# Values estimated by a neural network for real and hypothetical materials (not simulated directly)

According to ML-r2SCAN meta-GGA, the (012) face of orthorhombic Be<sub>3</sub>Nb<sub>15</sub>Zn<sub>3</sub>Cu (I2<sub>1</sub>2<sub>1</sub>2<sub>1</sub>) has a surface energy of 2.26 J/m².